Machine-learning estimates, not calculations

According to ML-estimated HSE, diffusion of interstitial argon in bixbyite yttria (q=0) has a migration barrier of 1.24 eV. At the surrogate r²SCAN level, vacancy-mediated germanium diffusion on the gold sublattice in gold shows a migration barrier of 0.29 eV. At the surrogate r²SCAN level, C migration by the vacancy mechanism in ZnTe (space group F-43m) (zinc-blende, on Te's site, paired with a vacancy of Te, charge 0) shows a migration barrier of 1.9 eV. According to surrogate r²SCAN, diffusion of interstitial sulfur in orthorhombic yttrium fluoride (q=0) has a migration barrier of 0.65 eV. According to surrogate r²SCAN, diffusion of interstitial sulfur in rhombohedral lithium tantalate (q=0) has a migration barrier of 0.77 eV. At the ML-r²SCAN level, diffusion of interstitial zinc in ordered zinc-blende In0.5Ga0.5As (q=0) shows a migration barrier of 0.59 eV. At the surrogate r²SCAN level, Au migration by the vacancy mechanism in SiC (space group F-43m) (3C, on C's site, paired with a vacancy of C, charge +1) shows a migration barrier of 5.02 eV. At the surrogate r²SCAN level, Mn migration by the vacancy mechanism in GaN (space group P63mc) (wurtzite, on Ga's site, paired with a vacancy of Ga, charge -3) shows a migration barrier of 2.09 eV. At the surrogate r²SCAN level, vanadium migration by the interstitial mechanism in GeO2 (space group P42/mnm) (rutile, charge +4) shows a migration barrier of 0.82 eV. At the ML-estimated r²SCAN level, diffusion of interstitial vanadium in monoclinic zirconium dioxide (q=+5) shows a migration barrier of 1.97 eV. According to estimated HSE, diffusion of interstitial tellurium in zircon-type hafnium silicate (q=0) has a migration barrier of 0.39 eV. According to surrogate r²SCAN, Cd migration by the interstitial mechanism in BN (space group P63/mmc) (hexagonal, charge 0) has a migration barrier of 0.06 eV. According to surrogate r²SCAN, vacancy-mediated sodium diffusion on the tungsten sublattice in tungsten has a migration barrier of 2.01 eV. At the surrogate r²SCAN level, diffusion of interstitial antimony in bulk 2H-molybdenum disulphide (q=+3) shows a migration barrier of 1.48 eV. At the ML-estimated r²SCAN level, Cr migration by the interstitial mechanism in Cu2O (space group Pn-3m) (cuprite, charge +2) shows a migration barrier of 0.64 eV. According to surrogate r²SCAN, Pd migration by the interstitial mechanism in Sc2O3 (space group Ia-3) (bixbyite, charge +3) has a migration barrier of 1.88 eV.